Bear in mind that Au0.2Ni0.8 has an ML-estimated bulk modulus of 181 gigapascals.
Ge3Te2 is characterized by an ML-estimated formation enthalpy per atom of -0.14 eV per atom.